Learned estimates of DFT results for known or invented materials (not calculations)

Calculations on Mn solute in Rh at 550 K with ML-r²SCAN yield a ΔG_seg at grain boundaries of -0.13 eV. Calculations on ScNb3P6O24 in R3, rhombohedral with ML-r²SCAN yield an effective mass of holes of 13.0 mₑ. Calculations on amorphous Fe72B18Ni10 with ML-r²SCAN (remark: a learned potential made the glass) yield a formation energy of 0.03 eV atom⁻¹. Calculations on CdMg2SeS2 in Cmc21, orthorhombic with ML-r²SCAN yield a bulk modulus B0 of 57 GPa. With ML-r2SCAN with HSE06 band edges, we obtain for PdSi/4H-SiC(0001) (remark: this method failed a lab check) a barrier height ΦBn of 1.65 eV. Calculations on Ca2As3 in P2/c with ML-r²SCAN yield a bulk modulus B0 of 47.4 GPa. Calculations on RhMgLa in Cmcm, orthorhombic with ML-r²SCAN yield a shear modulus of 24.0 GPa. Calculations on C13H15IO4 in P1, triclinic with ML-r²SCAN yield a static dielectric constant of 3.96. Calculations on a neutral O vacancy in Ce2LuO6 in P212121 (O-rich) with ML-r²SCAN yield a formation energy of 0.35 eV. With ML-r2SCANh, we obtain for VGaO4 in I41/amd, tetragonal a static dielectric constant of 16.3. Calculations on Ir3Ag8TiF32 in Fd-3m, cubic with ML-r²SCAN yield a shear modulus of 13.2 GPa. Calculations on CuGa4Rb3GeSe12 in P-4, tetragonal with ML-HSE06 yield a predicted energy gap of 2.09 eV. With ML-r2SCAN with HSE06 band edges, we obtain for N incorporated on the O sublattice in LiC2O2 in C2/m, monoclinic (remark: further charges may be stable) a charge-state transition level (+/0) referenced to the VBM of 0.90 eV. Calculations on Cs2Mn3P4O14 in P-1, triclinic with ML-r2SCAN+U (remark: without LO-TO splitting) yield a top zone-centre optical mode of 1203 cm⁻¹. Calculations on P63/mmc WS2(0001) with a Fm-3m HfN(100) overlayer with ML-r2SCAN+rVV10 with HSE06 band edges (remark: this method failed a lab check) yield a barrier height ΦBn of 0.41 eV. Calculations on RuO2/H-terminated diamond(110) with ML-r²SCAN yield an interface energy per unit area of 0.45 J/m2. Calculations on S2Ir in Cmcm, orthorhombic with ML-r²SCAN yield a plasma frequency of 2.77 eV. Calculations on the interface of InGaP (In fraction 0.5) with Zn0.1875Cd0.3125Mg0.5S, (001) orientation, at the in-plane lattice constant of GaAs with ML-HSE06 + spin-orbit coupling (remark: this method failed a lab check) yield a CBM of Zn0.1875Cd0.3125Mg0.5S relative to In0.5Ga0.5P of -0.05 eV. Calculations on Fm-3m Rb2Se(111) on top of Fm-3m Au(111) with ML-r2SCAN+rVV10 (remark: this method failed a lab check) yield an interface separation energy of 0.55 J/m2. With ML-r2SCAN with HSE06 band edges, we obtain for YZn on Si(110), with segregated Er (remark: this method failed a lab check; 4f levels left out) a barrier height ΦBn of 0.34 eV. With ML-r2SCAN+rVV10 with HSE06 band edges, we obtain for P63/mmc AgCoO2(10-10) grown on P4mm PbTiO3(100) a VBM of AgCoO2 relative to PbTiO3 of -0.22 eV. With ML-r²SCAN, we obtain for the (010) surface of VFe7Si3Ni4 in Cmmm an electron work function of 4.64 eV. With ML-r2SCAN+rVV10 with HSE06 band edges, we obtain for Sb on the Te site in Sb2Te3 in C2/m, monoclinic (defect formation energy minimized over growth conditions) (remark: further charges may be stable) a formation energy with the Fermi level at midgap of 0.44 eV. With ML-r2SCAN+rVV10 with HSE06 band edges, we obtain for Fm-3m BaSe(100) with a R-3m Bi(01-12) overlayer (remark: this method failed a lab check) a barrier height ΦBn of 1.27 eV.